Surrogate-model predictions for known or invented materials:

C2HKO8 [Amm2, no. 38] | ML-r²SCAN+rVV10 | effective mass (holes) 14.0 m₀